Machine-learning estimates, not calculations

- hexagonal Nb3Se4(10-10) on top of orthorhombic ZrGeTe4(010): ML-r2SCAN+rVV10 (remark: this method failed a lab check: work of separation) work of separation 0.72 J/m²
- orthorhombic NbB(001) on top of tetragonal Hf2Ge(101): ML-r2SCAN+rVV10 work of separation 4.12 J/m²
- cubic ScPd3(111) on top of hexagonal TaS2(0001): ML-r2SCAN+rVV10 work of separation 2.08 J/m²
- hexagonal Zr5Si3(10-10) on top of cubic Fe(100): ML-r2SCAN+rVV10 work of separation 3.64 J/m²
- monoclinic Pd7Se2(001) on top of α-Th(100): ML-r2SCAN+rVV10 work of separation 4.08 J/m²
- cubic NbN(100) on top of cubic Ir(110): ML-r2SCAN+rVV10 work of separation 3.89 J/m²
- hexagonal Nb4AlC3(0001) on top of cubic LuPd(110): ML-r2SCAN+rVV10 work of separation 3.3 J/m²
- rhombohedral SrSn2As2(0001) on top of rhombohedral Bi2Te2S(0001): ML-r2SCAN+rVV10 (remark: this method failed a lab check: work of separation) work of separation 0.43 J/m²
- fcc Rh(111) on top of trirutile Bi2MgO6(100): ML-r2SCAN+rVV10 (remark: this method failed a lab check: work of separation) work of separation 3.2 J/m²
- orthorhombic W2C(010) on top of grossite CaAl4O7(100): ML-r2SCAN+rVV10 (remark: this method failed a lab check: work of separation) work of separation 1.69 J/m²
- hexagonal YB2(10-11) on top of rhombohedral BaSiF6(10-10): ML-r2SCAN+rVV10 (remark: this method failed a lab check: work of separation) work of separation 0.77 J/m²
- I-42d AgAlSe2(110) on I41/amd ThCl4(101): ML-r2SCAN+rVV10 work of separation 0.45 J/m²
- P6222 TaGe2(10-10) on P63/mmc V2AlC(0001): ML-r2SCAN+rVV10 work of separation 4.06 J/m²
- P6/mmm TiB2(0001) on R-3m B6O(10-11): ML-r2SCAN+rVV10 (remark: this method failed a lab check: work of separation) work of separation 5.77 J/m²
- B2 YAg(111) on top of rhombohedral Y2C(0001): ML-r2SCAN+rVV10 work of separation 2.07 J/m²
- Fm-3m Pt(100) on P63/mmc PtSn(10-11): ML-r2SCAN+rVV10 work of separation 3.49 J/m²
- hexagonal PdTe(0001) on top of α-Ti3AlC2(0001): ML-r2SCAN+rVV10 work of separation 3.79 J/m²
- cubic HoTe(100) on top of cubic ZrIr3(110): ML-r2SCAN+rVV10 work of separation 2.91 J/m²
- cubic TaN(100) on top of orthorhombic Pb2OClF(010): ML-r2SCAN+rVV10 (remark: this method failed a lab check: work of separation) work of separation 0.65 J/m²
- orthorhombic PtSi(011) on top of tetragonal Hf3Si2(100): ML-r2SCAN+rVV10 work of separation 3.34 J/m²
- B2 TiRe(110) on top of cubic CsPbF3(100): ML-r2SCAN+rVV10 (remark: this method failed a lab check: work of separation) work of separation 1.37 J/m²
- hexagonal Re(0001) on top of rhombohedral NiBr2(0001): ML-r2SCAN+rVV10 (remark: this method failed a lab check: work of separation) work of separation 0.46 J/m²
- monoclinic ZrSe3(101) on top of perovskite YScO3(001): ML-r2SCAN+rVV10 work of separation 0.75 J/m²
- tetragonal Sn(100) on top of rock-salt LiF(100): ML-r2SCAN+rVV10 (remark: this method failed a lab check: work of separation) work of separation 0.28 J/m²